Ti₃ON₃ in I-43m, cubic by ML-r²SCAN -> estimated band gap 0.00 eV
Mg₃Be₄Te₇ in P3m1, trigonal by ML-r²SCAN+D4 -> estimated band gap 2.00 eV